# Estimates from a network trained on simulations for materials that may not exist

Im-3m Li(100) on P63/mmc BN(0001) by ML-r2SCAN+rVV10 (remark: this method failed a lab check) => work of separation W_sep 0.21 J/m2